Ca₀.₅Pb₀.₅HfO₃/K₀.₅Na₀.₅Ta₀.₂₅Nb₀.₇₅O₃ (substrate: K₀.₅Na₀.₅Ta₀.₂₅Nb₀.₇₅O₃(001)) | an ML model of a dielectric-dependent hybrid + spin-orbit coupling (remark: this method failed a lab check) | band offset CBM(K₀.₅Na₀.₅Ta₀.₂₅Nb₀.₇₅O₃) − CBM(Ca₀.₅Pb₀.₅HfO₃) -2.20 eV
β-Al₀.₂₅In₀.₅Ga₁.₂₅O₃/β-(Al₀.₁₂₅Ga₀.₈₇₅)₂O₃ (substrate: β-AlGaO₃(001)) | an ML model of a dielectric-dependent hybrid + spin-orbit coupling (remark: this method failed a lab check) | band offset CBM(β-Al₀.₂₅Ga₁.₇₅O₃) − CBM(β-Al₀.₂₅In₀.₅Ga₁.₂₅O₃) 0.52 eV
K₀.₅Ag₀.₅NbO₃/Na₀.₅Ag₀.₅TaO₃ (substrate: AgTaO₃(001)) | an ML model of a dielectric-dependent hybrid + spin-orbit coupling (remark: this method failed a lab check) | band offset CBM(Na₀.₅Ag₀.₅TaO₃) − CBM(K₀.₅Ag₀.₅NbO₃) 0.88 eV
KNbO₃/BaSnO₃ (substrate: BaZrO₃(001)) | an ML model of a dielectric-dependent hybrid + spin-orbit coupling (remark: this method failed a lab check) | band offset CBM(BaSnO₃) − CBM(KNbO₃) -0.35 eV
β-Al1.5Ga0.5O3/β-AlIn0.25Ga0.75O3 on β-Ga2O3(001) | an ML model of a dielectric-dependent hybrid + spin-orbit coupling (remark: this method failed a lab check) | band offset CBM(β-AlIn₀.₂₅Ga₀.₇₅O₃) − CBM(β-Al₁.₅Ga₀.₅O₃) -0.73 eV
β-Al₁.₂₅In₀.₂₅Ga₀.₅O₃/β-(Al₀.₂₅Ga₀.₇₅)₂O₃ (substrate: β-AlGaO₃(001)) | an ML model of a dielectric-dependent hybrid + spin-orbit coupling (remark: this method failed a lab check) | band offset CBM(β-Al₀.₅Ga₁.₅O₃) − CBM(β-Al₁.₂₅In₀.₂₅Ga₀.₅O₃) -0.23 eV
La₀.₅Bi₀.₅ScO₃/PbTi₀.₂₅Ge₀.₇₅O₃ (substrate: KTaO₃(001)) | an ML model of a dielectric-dependent hybrid + spin-orbit coupling (remark: this method failed a lab check) | band offset CBM(PbTi₀.₂₅Ge₀.₇₅O₃) − CBM(La₀.₅Bi₀.₅ScO₃) -1.26 eV
β-Al1.25In0.5Ga0.25O3/β-Al0.5Ga1.5O3 on β-In2O3(010) | an ML model of a dielectric-dependent hybrid + spin-orbit coupling (remark: this method failed a lab check) | band offset CBM(β-Al₀.₅Ga₁.₅O₃) − CBM(β-Al₁.₂₅In₀.₅Ga₀.₂₅O₃) -0.17 eV